Estimates, from a fitted model

We study K2Cd(GeSe3)2, whose ML-estimated average atomic volume is 28.9 Å³.
A: ClS₃ has an ML-estimated band gap of 2.35 electron volts.